To the reader: each result here is what a machine-learned model estimates the named functional would give, not a calculation or measurement. Some random noise has been added.

At the surrogate r2SCAN level, the interfacial dopant segregation energy for B substituting for Si at the buried interface of PdCu3-covered Si(111) (remark: an idealized interface) is -0.8 eV.
For Sc at an interstitial site placed at the amorphous Ta0.6Si0.4O2.3-on-Si(001) interface (remark: an idealized interface; a learned potential made the glass), the minimum segregation energy (interface minus semiconductor interior, at the most favourable site) at the surrogate r2SCAN level of theory is -2.6 eV.
The predicted segregation energy (dopant energy at the best interface site minus that inside the semiconductor) for the Hf_i defect where ErBi (relaxed from COD 1539423) meets Si(111) (remark: an idealized interface), using surrogate r2SCAN, is -2.5 eV.
The surrogate r2SCAN result for the segregation energy of substitutional In on the Si site at the plane of contact between Eu and SiGe(001) (remark: an idealized interface) is about -1.05 eV.
The predicted bulk-to-interface segregation energy for an interstitial B atom in the interfacial region of amorphous Nb0.9Ti0.1O2.45/SiGe(001) (remark: an idealized interface; a learned potential made the glass), using surrogate r2SCAN, is about -3.70 eV.
In this work, the best-site segregation energy (interface minus semiconductor interior) for one Zn atom in an interstitial position in the interfacial region of EuSi2 (ThSi2 type)/SiGe(001) (remark: an idealized interface) at the surrogate r2SCAN level is -2.4 eV.
Surrogate r2SCAN predicts the interfacial segregation energy for Ga occupying one Si site at the interface of Al (fcc) on Si(110) (remark: an idealized interface) to be about -0.6 eV.
Applied to a single Si atom replacing Ge at an interface site in the Nb3Ge/Ge(111) stack (remark: an idealized interface), surrogate r2SCAN gives the interface segregation energy (lowest-energy interface site minus semiconductor bulk site) as about -0.5 eV.
We consider a single N atom replacing Si located at the Si(111)/MoNi4 boundary (remark: an idealized interface), for which the surrogate r2SCAN interface segregation energy (referenced to the dopant inside the semiconductor, negative if the best interface site attracts it) is about -2.45 eV.
The surrogate r2SCAN result for the segregation energy of one Pd atom in an interstitial position at the interface that Si(110) forms with NiP3 (relaxed from COD 1526484) (remark: an idealized interface) is -1.2 eV.
Estimated bulk-to-interface transfer energy (dopant energy at the best interface site minus that in the semiconductor) for C at a site normally held by Si at an interface site in the Ni2Si/SiGe(001) stack (remark: an idealized interface) (surrogate r2SCAN): -0.74 eV.
For Se at a site normally held by Si at the interface that Si(110) forms with GdSi2 (ThSi2 type) (remark: an idealized interface), surrogate r2SCAN gives the dopant segregation energy (best interface site relative to the semiconductor interior, negative if the interface is preferred) as about -3.8 eV.
Evaluating the dopant segregation energy (positive if the dopant prefers the semiconductor interior to every interface site) for S on the Si sublattice at the junction of Hf2Si (CuAl2 type) and SiGe(001) (remark: an idealized interface) with surrogate r2SCAN gives -3.1 eV.
Method: surrogate r2SCAN; property: dopant segregation energy (positive if the dopant prefers the semiconductor interior to every interface site); structure: a single Al atom replacing Si at the boundary between Si(111) and a film of Rh2Si (remark: an idealized interface); value: about -1.50 eV.
The surrogate r2SCAN number for the interfacial dopant segregation energy of a single Zn atom replacing Si where ErZn12 meets SiGe(110) (remark: an idealized interface) is -1.2 eV.
Our surrogate r2SCAN estimate of the segregation energy (energy change on moving the dopant from inside the semiconductor to its most stable interface site) for the Mn_i defect at the Hf5Ge3/SiGe(001) interface (remark: an idealized interface) is about -2.6 eV.
Property: segregation energy (energy change on moving the dopant from inside the semiconductor to its most stable interface site); system: an extra Co atom between lattice sites at the junction of Ta (bcc) and SiGe(110) (remark: an idealized interface); surrogate r2SCAN value: -2.5 eV.
When the Pd interstitial at the interface of V3Si (A15) on SiGe(110) (remark: an idealized interface) is treated with surrogate r2SCAN, the minimum segregation energy (interface minus semiconductor interior, at the most favourable site) is -1.31 eV.
